Estimated by a model fitted to DFT

compound & method & remark & interfacial work of separation [J m-2] \\
\hline
YPO4(100) covered by CuZn(110) & ML-estimated r2SCAN+rVV10 & this method failed a lab check: a work of adhesion's change between two substrates & 0.63 \\
I4/mcm CuAl2(110) on Fm-3m Co2MnSn(111) & ML-estimated r2SCAN+rVV10 & - & 3.97 \\
Pd(100) (Fm-3m)/Al(111) (Fm-3m) stack & ML-estimated r2SCAN+rVV10 & - & 4.75 \\
Pnma NdBO3(100) on Fm-3m LaN(100) & ML-estimated r2SCAN+rVV10 & - & 1.02 \\
Pm-3m LaCd(100) on Cmc21 Cs2S3(010) & ML-estimated r2SCAN+rVV10 & this method failed a lab check: work of separation & 2.37 \\
GaF3(0001) (R-3c)/Se(10-10) (P3121) stack & ML-estimated r2SCAN+rVV10 & - & 0.37 \\
BaS3(001) (P-421m)/CaSe(100) (Fm-3m) stack & ML-estimated r2SCAN+rVV10 & - & 0.29 \\
AgCoO2(0001) (P63/mmc)/SrMg2Sb2(0001) (P-3m1) stack & ML-estimated r2SCAN+rVV10 & - & 1.96 \\